Estimated by a model fitted to DFT

At the ML-r2SCAN+rVV10 level, ZrS₂(0001)/AlGaN₂(100) [wurtzite (11-20)] shows an ideal work of separation (W_sep) of 0.43 J m⁻².
At the ML-r2SCAN+rVV10 level, YPd₃(111)/GeSb₂Te₄(0001) (remark: this method failed a lab check: work of separation) shows an ideal work of separation (W_sep) of 1.39 J m⁻².
According to ML-r2SCAN+rVV10, AlO₂H(100)/InGaSb₂(001) [zincblende (100)] has an ideal work of separation (W_sep) of 0.41 J m⁻².
At the ML-r2SCAN+rVV10 level, Zn(0001)/Dy(0001) shows an ideal work of separation (W_sep) of 2.16 J m⁻².